Estimates for ideal, clean interfaces

With ML-r²SCAN+rVV10, we obtain for P4/mmm TiAl(110) on P-3m1 CaZn2As2(10-11) (remark: this method failed a lab check: work of separation) a separation work of 1.48 J m-2. With ML-r²SCAN+rVV10, we obtain for PdSi (111) covered by Pd (001) (remark: this method has passed no lab check, and failed one on pairs that react) an ideal work of separation (W_sep) of 4.05 J m-2. With ML-r²SCAN+rVV10, we obtain for P2₁3 CoSi (100) on I-42m Cu₂CdSnTe₄ (001) (remark: this method failed a lab check: work of separation) a separation work of 1.53 J m-2. With ML-r²SCAN+rVV10, we obtain for Pm-3m ScRh₃ (100) on Pnma ZrGe (110) a separation work of 4.19 J m-2. With ML-r²SCAN+rVV10, we obtain for Sr(111) on SrVO3(110) (cubic perovskite structure) (remark: this method has passed no lab check, and failed one on pairs that react) an ideal work of separation (W_sep) of 1.51 J m-2. With ML-r²SCAN+rVV10, we obtain for Fm-3m Ir₂P (100) on P2₁/c Ba₂TiO₄ (001) (remark: this method failed a lab check: work of separation) a separation work of 1.18 J m-2. Calculations on I4/mcm Ta₂Si (211) on Pnnm RuAs₂ (101) with ML-r²SCAN+rVV10 (remark: this method failed a lab check: work of separation) yield a separation work of 3.32 J m-2. Calculations on Fd-3m NdMg2(111) on P6/mmm YSi2(10-11) with ML-r²SCAN+rVV10 yield a separation work of 2.04 J m-2. With ML-r²SCAN+rVV10, we obtain for P63/mmc K3As(0001) on Imma MgB7(001) a separation work of 1.2 J m-2. With ML-r²SCAN+rVV10, we obtain for Fm-3m NdTe (100) on Pm-3m TiRe (100) a separation work of 2.82 J m-2. Calculations on Fm-3m Ir2P(100) on I4/mcm Ir3Si(001) with ML-r²SCAN+rVV10 yield a separation work of 5.28 J m-2. With ML-r²SCAN+rVV10, we obtain for P6₃/mmc NbSe₂ (0001) on C2/m Nb₂Se (100) a separation work of 1.35 J m-2. Calculations on LiTaO₃ (10−10) covered by Pb (111) with ML-r²SCAN+rVV10 (remark: this method failed a lab check: a work of adhesion's change between two substrates) yield an ideal work of separation (W_sep) of 0.51 J m-2. Calculations on Pm-3m TiIr₃ (110) on P4mm BaTiO₃ (100) with ML-r²SCAN+rVV10 (remark: this method failed a lab check: work of separation) yield a separation work of 2.25 J m-2. Calculations on F-43m CdS (110) on Ia-3d Y₃Al₅O₁₂ (110) with ML-r²SCAN+rVV10 yield a separation work of 1.32 J m-2. With ML-r²SCAN+rVV10, we obtain for Pm-3n W (100) on Pm-3m LuPd (110) a separation work of 3.79 J m-2. Calculations on R-3m RbTbS2(10-14) on F-43m TiNiSn(110) with ML-r²SCAN+rVV10 yield a separation work of 1.25 J m-2. With ML-r²SCAN+rVV10, we obtain for I4/mmm Mn₂Au (001) on C2 Ni₅Ge₃ (100) a separation work of 3.59 J m-2. Calculations on Pnma PdGe(101) on P63/mmc Zn(0001) with ML-r²SCAN+rVV10 yield a separation work of 1.76 J m-2. Calculations on P4₂/mnm ZnSb₂O₆ (100) on F-43m NdPdBi (100) with ML-r²SCAN+rVV10 yield a separation work of 2.18 J m-2. With ML-r²SCAN+rVV10, we obtain for P6₃/mmc Cd (0001) on Fm-3m Co (110) a separation work of 2.38 J m-2. With ML-r²SCAN+rVV10, we obtain for P6/mmm YSi₂ (10-11) on Pm-3m TbHg (110) a separation work of 1.88 J m-2. With ML-r²SCAN+rVV10, we obtain for C2/m MnPS3(001) on P-3m1 MgCl2(0001) a separation work of 0.22 J m-2. With ML-r²SCAN+rVV10, we obtain for P3₁21 IrGe₄ (10-10) on P6₃mc GaN (10-10) (remark: this method failed a lab check: work of separation) a separation work of 1.76 J m-2.